According to ML-r2SCAN meta-GGA, the Sr-Ca-Y-Mn compound SrCa14YMn2 in P-43m, #215 has an elastic tensor component C11 of 32 GPa. According to ML-r2SCAN meta-GGA, the calcium nickel selenide CaNiSe2 in P4/nmm, #129 has an elastic tensor component C11 of 100 GPa.